Hf10Mo6N15 (space group P4/mmm), neutral v_N defect, nitrogen-rich environment | ML-DFT (r2SCAN) | ΔEf 0.68 eV